# Surrogate-model predictions for possibly hypothetical materials (not first-principles results)

| Crystal | Space group | System | Functional | Remark | Result |
|---|---|---|---|---|---|
| zirconium iron palladium nitride Zr₂Fe₅PdN | I4mm | - | ML-DFT-r2SCAN | - | predicted bandgap energy 0.00 eV |
| FeSiC metallic glass (atomic ratio Fe:Si:C = 67:26:7) | - | - | ML-DFT-r2SCAN | a learned potential made the glass | gravimetric density 6.66 g cm⁻³ |
| Sc₂O₂(O₂) | P2₁/c | - | ML-DFT-r2SCAN | - | E_form -3.15 eV per atom |
| lanthanum nickel carbide LaNi₄C | P6/mmm | - | ML-DFT-r2SCAN | - | resistivity ρ at 300 K 40.1 uOhm cm |
| La₆Al₆SiSn₄P | Cm | - | ML-DFT-r2SCAN | - | E_form -0.74 eV per atom |
| P63mc CdSe(10-10) on R-3m CdGeN2(11-20), fit 3 | - | - | ML-r2SCAN+rVV10 with HSE06 band edges | - | VBM of CdSe relative to CdGeN₂ 0.11 eV |
| TaNi₃ (001)/BaZnF₄ (010) | - | - | ML-r2SCAN+rVV10 with HSE06 band edges | this method failed a lab check | n-type Schottky barrier height 1.48 eV |
| C₁₁H₁₀ClNO₃ | P2₁ | - | ML-r2SCAN+rVV10 | - | bulk modulus K 13.4 GPa |
| TaRh2 | Pnma | (013) surface | ML-RPBE | - | E_ad of S using RPBE -2.28 eV |
| Au (111)–1L HfSe₂ interface | - | - | ML-r2SCAN+rVV10 | - | unrelaxed separation energy per unit area 0.58 J/m² |
| ScF₃ (110)/LaSb₅O₁₂ (101̄4) heterointerface | - | - | ML-r2SCAN+rVV10 with HSE06 band edges | - | VBM of ScF₃ relative to LaSb₅O₁₂ -2.80 eV |
| Al (111)/MgF₂ (110) | - | - | ML-r2SCAN+rVV10 with HSE06 band edges | this method failed a lab check | n-type Schottky barrier height 2.22 eV |
| GaAs0.375Sb0.625/In0.5Al0.4375Ga0.0625As on InP(001) | - | - | ML-HSE06 + SOC | this method failed a lab check | CBM of In₀.₅Al₀.₄₃₇₅Ga₀.₀₆₂₅As relative to GaAs₀.₃₇₅Sb₀.₆₂₅ -0.12 eV |
| InSb₀.₀₆₂₅As₀.₉₃₇₅–In₀.₃₇₅Al₀.₄₃₇₅Ga₀.₁₈₇₅Sb heterointerface (substrate: Al₀.₁₈₇₅Ga₀.₈₁₂₅Sb(001)) | - | - | ML-HSE06 + SOC | this method failed a lab check | VBM of InAs₀.₉₃₇₅Sb₀.₀₆₂₅ relative to In₀.₃₇₅Al₀.₄₃₇₅Ga₀.₁₈₇₅Sb -0.47 eV |
| Y4ScFeN6 | R3m | - | ML-DFT-PBEsol | - | rigidity modulus 100 GPa |
| CuZn(110) on LaOCl(001) (matlockite structure) | - | - | ML-r2SCAN+rVV10 with HSE06 band edges | - | n-type Schottky barrier height 2.13 eV |
| amorphous Lu44Sr33Hf23 oxynitride with 50% N | - | - | ML-r2SCAN with HSE06's shift | a learned potential made the glass; this method failed a lab check | predicted Tauc gap energy E_T 2.98 eV |
| Sr3Ca13AlRh5 | Aem2 | - | ML-DFT-r2SCAN | - | mean linear CTE at 300 K 15.7 ppm/K |
| Sn4MoW3O16 | P1 | - | ML-r2SCAN+U | - | E_form -1.94 eV per atom |
| (Ga,Lu)O_x-inserted amorphous SiO₂/HfO₂ at a cation dose of 10.9×10¹⁴ cm⁻² (50% Ga, 50% Lu) | - | - | ML-DFT-r2SCAN | a learned potential made the glass; this method failed a lab check; the HfO2 is largely crystalline | Vth change -0.078 V |
| K/AlGaAs₂ (110) interface | - | - | ML-DFT-r2SCAN | - | interfacial energy γ -0.19 J/m² |
| zinc indium hafnium nitride ZnInHfN₃ | P6₃mc | for T = 300 K | ML-DFT-r2SCAN | - | isotopically pure κ_ph 13.5 W m⁻¹ K⁻¹ |
| VN (100)–1L GaTe interface | - | - | ML-r2SCAN+rVV10 with HSE06 band edges | this method failed a lab check | n-type Schottky barrier height 0.41 eV |
| BaCaAl4C4 | P-3m1 | - | ML-DFT-r2SCAN | - | bulk modulus K 117 GPa |